Estimates for ideal, clean interfaces

According to ML-predicted r²SCAN+rVV10, Al(111)/OsP2(010) (remark: this method failed a lab check: work of separation) has a work of separation of 2.4 J m-2.
At the ML-predicted r²SCAN+rVV10 level, P63/mmc Zr(10-10) on Cmcm Zr3AlN(010) shows a work of separation of 3.62 J m-2.
According to ML-predicted r²SCAN+rVV10, an Al(111) coating on TaN-ended ε-Fe2N-type Ta2N(10−11) (remark: this method has passed no lab check, and failed one on pairs that react) has a work of separation of 2.37 J m-2.
At the ML-predicted r²SCAN+rVV10 level, Ir2Si(001)/Be(10-11) shows a work of separation of 4.06 J m-2.